Learned estimates of DFT results for known or invented materials

Within ML-HSE06 + SOC, In0.3125Ga0.6875As0.5625Sb0.4375/In0.0625Al0.9375As on GaAs(001) (remark: this method failed a lab check) is found to have a conduction-band edge of In0.0625Al0.9375As above that of In0.3125Ga0.6875As0.5625Sb0.4375 of 0.18 eV.
Within ML-r2SCAN, a neutral Sc vacancy in Sc6TcPd5 (Cmmm) (Sc-rich) is found to have an E_form of 2.59 eV.
MoCrC2 (P-6m2) was studied in ML-r2SCAN, where its estimated band gap equals 0.00 eV.
C3H8CaNO7P (P21) was studied in ML-r2SCAN+rVV10, where its bulk modulus K equals 40.0 GPa.
the Au(100)–HfS2 monolayer interface was studied in ML-r2SCAN+rVV10, where its ideal work of separation (unrelaxed) equals 0.63 J/m2.
Within ML-r2SCAN+rVV10, a-Ta0.53Al0.27La0.2O2.03 (remark: a learned potential made the glass) is found to have a mass density (ρ) of 6.66 g/cm³.
a-Se0.93P0.07 was studied in ML-r2SCAN+rVV10 (remark: a learned potential made the glass), where its modulus of elasticity equals 11.9 GPa.
NaZn2GaSe4 (I-42m) was studied in ML-r2SCAN and r2SCAN+rVV10, where its high-frequency dielectric constant equals 5.83.
Within ML-r2SCAN, CuReNi2Pd2 (P-3m1) is found to have an estimated band gap of 0.00 eV.
amorphous silicon magnesium oxynitride (Si0.59Mg0.41O1.474N0.078) was studied in ML-r2SCAN (remark: a learned potential made the glass), where its energy of formation per atom equals -2.81 eV per atom.
CuSiPSe (R3m) was studied in ML-r2SCAN, where its bulk modulus K equals 87 GPa.
amorphous Al0.7Si0.3O0.37N0.86 on InAs was studied in ML-r2SCAN with hybrid band edges (remark: a learned potential made the glass; this method failed a lab check), where its ΔE_c (Al0.7Si0.3O0.37N0.86 minus InAs) equals 3.05 eV.